Estimates, from a fitted model

For each compound: ML-estimated elastic constant C11 [GPa]; ML-estimated thermal conductivity [W/(cm K)]; ML-estimated heat of formation [eV/atom]; ML-estimated maximum zone-centre phonon frequency [cm⁻¹]; ML-estimated θ_D [kelvins]
Lu2C2O7: 247 0.036 -2.72 1546 406
Nd0.74Y1.26Se3: 104 0.012 -2.15 225 246
CaNa0.2H1.8O2: 99 0.09 -2.09 3532 412
Ca2As2O7: 162 0.039 -2.37 960 461
Ir0.95Pt0.05: 554 1.0 0.04 208 387
Ag0.028Ru0.972: 536 0.9 0.03 265 530
NbCrCo6: 339 0.29 -0.06 280 527
IrSi2: 236 0.44 -0.50 348 307